Estimates, from a fitted model

# ML-estimated enthalpy of formation from the elements [eV atom⁻¹]; ML-estimated compression modulus [GPa]; ML-estimated volume per atom [Å³]; ML-estimated tensile modulus [GPa]; ML-estimated highest phonon frequency [cm⁻¹]
Be2Si is -0.08, 100, 11.7, 239, 539
Pd2Ge is -0.55, 160, 14.7, 120, 246
MgH2SeO5 is -1.51, 48, 10.6, 79, 2611
Na3BiS3 is -0.98, 26, 24, 37.5, 301
CaClO is -2.58, 32, 19.4, 41.7, 771
BiO is -1.03, 72, 18.0, 76, 391
DyO3Rh is -2.50, 200, 11.4, 212, 644
LuOF is -4.18, 150, 12.6, 195, 553
Y2Ti is -0.04, 52, 27, 65, 182
Mn7SiSe12 is -0.68, 52, 22, 55, 366
SiTe2H4O10 is -1.45, 53, 10.4, 86, 2326
PtFe2F8 (Pnma, No. 62) is -2.08, 32, 13.2, 57, 651
Ni2Ge3 is -0.25, 140, 14.4, 150, 277
TiV2 is -0.04, 140, 15.3, 82, 299
BeP3 is -0.33, 73, 15.9, 139, 606
Cd2Sc2O5 is -2.75, 150, 13.1, 140, 640
SmS3H3 is -1.01, 35, 15.9, 47.7, 2335
MnCe2B3 is -0.57, 120, 14.4, 182, 709
Ba8Li2Bi22H2O43 is -1.68, 43, 17.4, 59, 998
Fe38BaO58 is -1.75, 200, 10.4, 205, 662
ZnHf2 is -0.21, 110, 19.7, 148, 178
HgRb4Br6 is -1.64, 13, 37, 15.4, 163
CrSrS4 is -1.13, 42, 23, 46.0, 493
ErSi1.63Ge0.04 is -0.67, 90, 18.8, 148, 392
LaO2 is -3.27, 150, 15.0, 162, 689
NiTl2 (I4/mcm, No. 140) is 0.07, 64, 20, 61, 167
SnZr is -0.69, 100, 22, 136, 223
Sn5Eu3 is -0.70, 45, 29, 64, 160
Cu7Zr2 is -0.16, 130, 13.9, 138, 242
ZnH6Pb4Mo2O14 is -1.43, 43, 13.0, 46.9, 2168
AgNi2TcO6 is -1.23, 100, 11.5, 101, 830
GdCsO4 is -2.11, 50, 17.9, 53, 851